Estimates for ideal, clean interfaces

Formula, Method, Remark, Interfacial work of separation [J m⁻²]
cubic Li₂Te(110) covered by hexagonal NbB₂(101̄1), surrogate r2SCAN+rVV10, this method failed a lab check: work of separation, 0.82